# Approximate values from a learned model for known or invented materials (not first-principles results)

OsIr7Al8 [Pm-3m] | ML-DFT (r2SCAN) | unscreened plasma frequency: 4.72 eV
MgAg8Ga2 [C2/m] | ML-DFT (r2SCAN) | unscreened plasma frequency: 6.65 eV
La6Mn3Zn6In5 [P3m1] | ML-DFT (r2SCAN) | unscreened plasma frequency: 1.62 eV
La3PbN [Pm-3m] | ML-r2SCAN+rVV10 | unscreened plasma frequency: 4.09 eV
ZnCrPd2Au12 [P4/mmm] | ML-DFT (r2SCAN) | unscreened plasma frequency: 5.84 eV
TiTlP2C2O2 [C2/m] | ML-DFT (r2SCAN) | unscreened plasma frequency: 2.22 eV
Li3N2 [Immm] | ML-DFT (r2SCAN) | intraband plasma energy at the r2SCAN level: 3.34 eV
NbZnCr2PdAu7 [Pmmm] | ML-DFT (r2SCAN) | unscreened plasma frequency: 3.57 eV
MgAl5 [P6_3/mmc] | ML-DFT (r2SCAN) | unscreened plasma frequency: 9.17 eV
ZrTa2Br [Immm] | ML-DFT (r2SCAN) | unscreened plasma frequency: 3.77 eV
Rb2TlUTe4 [P2/m] | ML-r2SCAN+rVV10 | unscreened plasma frequency: 1.31 eV
LaSr2Ga [P4/mmm] | ML-DFT (r2SCAN) | unscreened plasma frequency: 2.99 eV
Sc2ZnFe3 [Pmm2] | ML-DFT (r2SCAN) | unscreened plasma frequency: 3.41 eV
Sc4TiBe6Co7 [P4/mmm] | ML-DFT (r2SCAN) | unscreened plasma frequency: 3.25 eV
PdAuZnAl [F-43m] | ML-DFT (r2SCAN) | unscreened plasma frequency: 8.77 eV
Pd3Ag4Bi [I4/mmm] | ML-DFT (r2SCAN) | unscreened plasma frequency: 5.07 eV
YMn3CuNiP2Rh [Cm] | ML-DFT (r2SCAN) | unscreened plasma frequency: 1.81 eV
YZr2Ir2 [P4/mbm] | ML-DFT (r2SCAN) | unscreened plasma frequency: 3.18 eV
La4ZrTiIn3Ru [P1] | ML-DFT (r2SCAN) | unscreened plasma frequency: 1.68 eV
NaCa2OsO6 [P2_1] | ML-DFT (r2SCAN) | unscreened plasma frequency: 0.27 eV
CaYPdGa [Immm] | ML-DFT (r2SCAN) | unscreened plasma frequency: 3.87 eV
Co7Re7Si4Ge4 [I4/mcm] | ML-DFT (r2SCAN) | unscreened plasma frequency: 1.95 eV
Ca2Pd3ZnP4 [P-4m2] | ML-DFT (r2SCAN) | unscreened plasma frequency: 3.88 eV
VAg9BiSb5 [C222] | ML-DFT (r2SCAN) | unscreened plasma frequency: 2.39 eV